Surrogate-model predictions

Compound  Functional  Remark  Result
I4/mcm Ir3Si(110) on Pnnm Bi2O2S(110)  ML-predicted r2SCAN+rVV10  this method failed a lab check: work of separation  work per unit area to separate the interface into two free surfaces 1.9 J/m^2
rhombohedral NaLuS2(10-14)/orthorhombic SrHfO3(001) junction  ML-predicted r2SCAN+rVV10  -  work per unit area to separate the interface into two free surfaces 0.9 J/m^2
cubic Mo3Ge(110)/cubic Fe(110) junction  ML-predicted r2SCAN+rVV10  -  work per unit area to separate the interface into two free surfaces 4.8 J/m^2
W(110) [Im-3m]/cubic Ir(111) junction  ML-predicted r2SCAN+rVV10  -  work per unit area to separate the interface into two free surfaces 6.5 J/m^2
orthorhombic ZrGe(010)/cubic Pd(111) junction  ML-predicted r2SCAN+rVV10  -  work per unit area to separate the interface into two free surfaces 4 J/m^2
rhombohedral RbHoS2(0001)/tetragonal BaS3(001) junction  ML-predicted r2SCAN+rVV10  -  work per unit area to separate the interface into two free surfaces 0.3 J/m^2
tetragonal Ti5Se4(110)/monoclinic TaAs2(20-1) junction  ML-predicted r2SCAN+rVV10  -  work per unit area to separate the interface into two free surfaces 1.7 J/m^2
TiSi2(010) [Fddd]/cubic SrF2(111) junction  ML-predicted r2SCAN+rVV10  this method failed a lab check: work of separation  work per unit area to separate the interface into two free surfaces 0.6 J/m^2
orthorhombic WTe2(001)/monoclinic Nb6C5(11-1) junction  ML-predicted r2SCAN+rVV10  -  work per unit area to separate the interface into two free surfaces 1.4 J/m^2
orthorhombic Bi2Al4O9(010)/cubic YNiSb(110) junction  ML-predicted r2SCAN+rVV10  -  work per unit area to separate the interface into two free surfaces 0.9 J/m^2
rhombohedral RbLaS2(10-14)/tetragonal MnF2(101) junction  ML-predicted r2SCAN+rVV10  -  work per unit area to separate the interface into two free surfaces 0.6 J/m^2
Pm-3m HfRu(111) on P6/mmm MgB2(10-11)  ML-predicted r2SCAN+rVV10  -  work per unit area to separate the interface into two free surfaces 3.7 J/m^2
Pm-3m ScRh3(111) on Fddd TiSi2(001)  ML-predicted r2SCAN+rVV10  -  work per unit area to separate the interface into two free surfaces 4.8 J/m^2
cubic YZn(100)/cubic HfN(100) junction  ML-predicted r2SCAN+rVV10  -  work per unit area to separate the interface into two free surfaces 2.2 J/m^2
orthorhombic Ni2Ge(100)/orthorhombic Ba2ZnSb2(010) junction  ML-predicted r2SCAN+rVV10  this method failed a lab check: work of separation  work per unit area to separate the interface into two free surfaces 1.4 J/m^2
interface between Ce(111) and Sc-terminated aluminium diboride-structured ScB2(0001)  ML-predicted r2SCAN+rVV10  this method has passed no lab check, and failed one on pairs that react  reversible work per unit area to separate the interface into two free surfaces 2.2 J/m^2